6H-SiC(000-1)–ZrC interface; ML-r²SCAN with HSE06 band edges (remark: this method failed a lab check); barrier height ΦBn: 1.5 eV
NiAl(110) on MoN(10−10) (δ-MoN structure); ML-r²SCAN+rVV10 (remark: this method failed a lab check); ideal work of separation: 2.3 J/m^2
PuHI2Br [P1, no. 1]; ML-HSE; estimated bandgap: 1.8 eV
Pt8Sn2Ga6Ca3Sr [Cm, no. 8]; ML-r²SCAN; formation energy from the elements: -0.9 eV atom⁻¹
Zn3Te2Se [Cc, no. 9], Te-site P, at the chemical potential limit most favorable to the defect; ML-r²SCAN+rVV10 with HSE06 band edges (remark: further charges may be stable); energy of defect formation with the Fermi level at the gap centre: 0.1 eV
Sn2Au8Mg [Immm, no. 71]; ML-r²SCAN; intraband plasma frequency: 5.8 eV
TaCa2Ge6N11 [Pc, no. 7]; ML-r²SCAN; modulus of rigidity (G): 62 GPa
amorphous Sc0.8Zn0.2O1.4/GaN interface; ML-r²SCAN with hybrid band edges (remark: a learned potential made the glass; this method failed a lab check); ΔEc (Sc0.8Zn0.2O1.4 relative to GaN): 1.5 eV
melt-quenched amorphous Sb21Ag3Se76; ML-r²SCAN+rVV10 (remark: a learned potential made the glass); ρ: 5.0 g cm⁻³
La2Fe2CuIr5O14 [Pnma], (101) surface; ML-r²SCAN; surface energy σ: 1.4 J/m^2
junction between β-Al0.75In0.25GaO3 and β-Al1.25In0.25Ga0.5O3, strained to β-Ga2O3 (010); an ML model of a dielectric-dependent hybrid with spin–orbit coupling (remark: this method failed a lab check); valence band offset (β-Al0.75In0.25GaO3 relative to β-Al1.25In0.25Ga0.5O3): 0.2 eV
TiGe2O6 [C2]; ML-HSEsol; estimated bandgap: 5.9 eV
junction between GaSb and AlGaSb (Al fraction 0.4375), strained to In0.0625Ga0.9375Sb (001); ML-HSE06 with spin–orbit coupling (remark: this method failed a lab check); valence band offset (GaSb relative to Al0.4375Ga0.5625Sb): 0.2 eV
(100) BiCaSe2Cl surface [P21/m, no. 11]; ML-r²SCAN; IP: 6.0 eV
KSb [P21/c, no. 14], Sb-site Si; ML-HSE (remark: further charges may be stable); (−/0) charge transition level above the VBM: 0.9 eV
amorphous Sb34Ga29Ge11Te26; ML-r²SCAN+rVV10 (remark: a learned potential made the glass); ρ: 5.7 g cm⁻³
MoZnHg2O6 [Fm-3m, no. 225]; ML-GW (G0W0@r²SCAN); estimated bandgap: 2.2 eV
Tl(0001) contact to MoSi2N4 monolayer; ML-r²SCAN+rVV10; unrelaxed work of adhesion: 0.3 J/m^2
Fe2(SO4)3·5H2O [P-1, no. 2]; ML-r²SCAN+rVV10; bulk modulus: 36 GPa
BeO(10−10) covered by Ti(0001); ML-r²SCAN+rVV10 (remark: this method failed a lab check); ideal work of separation: 1.4 J/m^2
Ta2TlLiBr8 [Fdd2, no. 43]; ML-r²SCAN+U+rVV10; estimated bandgap: 1.2 eV
Ca3Ag4Si3 [Cmc21]; ML-r²SCAN; bulk resistivity at room temperature: 40 μΩ·cm
Na2SiSbRuO8 [P21]; ML-HSE; estimated bandgap: 2.5 eV
(010) Ca2CoP2O8 surface [P21/c, no. 14], from the bulk band edges; ML-r²SCAN+U; IP: 6.5 eV